About these data: all values are estimated by a machine-learned model of the named method and are neither calculated nor measured. Some random noise has been added.

In estimated HSE06, the binding energy (separated minus paired, all defects neutral) associated with the 1NN complex of an extra Fe atom between lattice sites with F substituting for O in GeO2 (P42/mnm) is about 0.0 eV.
For one Fe atom in place of a host Hf atom adjacent to the Hf vacancy in HfZrO4, the estimated HSE06 neutral-pair binding energy (positive when the pair is more stable than its separate neutral parts) is about 0.92 eV.
Applied to the nearest-neighbour configuration of one Nb atom in an interstitial position and N substituting for As in zinc-blende GaAs, estimated HSE06 gives the neutral-pair binding energy as 1.48 eV.
We consider the nearest-neighbour configuration of one Br atom in place of a host Te atom and Na at a site normally held by Cd in CdTe (F-43m), for which the estimated HSE06 pair binding energy (energy of the isolated neutral defects minus that of the neutral pair) is 2.28 eV.
We consider Br substituting for O and a single Zn interstitial side by side in Sc2O3 (remark: all defects neutral), for which the estimated HSE06 pair binding energy is -0.9 eV.
Within the estimated HSE06 approximation, the pair binding energy (neutral charge states, negative if unbound) for one Cl atom in an interstitial position captured by an empty Ce lattice site in CeO2 takes the value 2.3 eV.
Estimated HSE06 neutral-state binding energy for the C interstitial and Cu at a site normally held by Al in adjacent positions in the α-Al2O3 lattice: 3.3 eV.
For reference, the estimated HSE06 pairing energy (isolated neutral defects minus neutral pair, positive if bound) for an interstitial Mn atom and one C atom in an interstitial position in adjacent positions in the CaF2 (Fm-3m) lattice is 6.9 eV.
